Predictions of a model fitted to DFT:

We ran ML-DFT (r2SCAN) on Sc3Zn8GeIr2Au in P1, No. 1 and found that its shear modulus μ is 40.0 GPa.
We ran ML-DFT (r2SCAN) on crystalline MoRe/HfO2, with 7 O/nm² at the interface (remark: a learned potential made the glass; this method failed a lab check) and found that its eWF is 4.79 eV.
When GaRbC9Te2 in I4, No. 79 is calculated with ML-r2SCAN+rVV10, the shear modulus μ is 40.5 GPa.
When Ge vacancy in GeAs2Te4 in R-3m (in the growth that favours it most) is calculated with ML-r2SCAN with HSE06 band edges (remark: further charges may be stable), the formation energy with the Fermi level at midgap is -0.45 eV.